Source of all values: a machine-learned model estimating the named method's output, not calculations or measurements. Some random noise has been added.

For Sn on Si's site next to Zn on Si's site in diamond cubic Si (Fd-3m), the binding energy (positive if they attract) (between neutral defects) at the ML-estimated HSE level of theory is 0.68 eV.
Within ML-estimated HSE, the complex binding energy (neutral pair from neutral constituents, positive if bound) for a cadmium–tantalum defect pair (Cd_Si–Ta_i) in zincblende GeSi (an ordered alloy) comes to 1.65 eV.
For the total binding energy (neutral cluster relative to all its separate neutral parts, positive if bound) of a vacancy whose nearest neighbours include two Ga and one Te in silicon, ML-estimated HSE yields 5.8 eV.
We consider the (Crᵢ + Hfᵢ) complex in diamond-cubic germanium, for which the ML-estimated HSE E_b (> 0 is attractive) for neutral defects is 1.8 eV.
